Values estimated by a neural network for real and hypothetical materials:

formula  space group  system  theory  remark  result
a-SiAlOx (Si:Al = 81:19)  -  -  an ML model of a learned potential  -  ρ_mass 2.25 g/cm3
Sr4CoTaO8  Cmmm  -  ML-r2SCAN+U  -  m_h 3.3 m₀
CdS  P63mc  S migration by the vacancy mechanism, charge: -2, path: the easiest  ML-r2SCAN on a learned potential's paths  -  E_m 1.16 eV
R3m InSe (0001)/Pnma SnSe (100) heterojunction  -  -  ML-r2SCAN+rVV10 with HSE06 band edges  -  VBO (film relative to the substrate) -0.94 eV
Bi2TeS  P-6m2  -  ML-r2SCAN  -  predicted band-gap energy 0.00 eV
CoTaRe2O5  Pm  -  ML-r2SCAN+U  without LO-TO splitting  highest-frequency Γ mode without LO–TO splitting 770 cm^-1
P63/mmc WS2 (0001)/I41/a BaWO4 (112) heterojunction  -  -  ML-r2SCAN+rVV10 with HSE06 band edges  -  VBO (film relative to the substrate) 2.69 eV
SrBe2NiAg2F14  P2/c  -  ML-r2SCAN  -  electron effective mass m* 10.4 m₀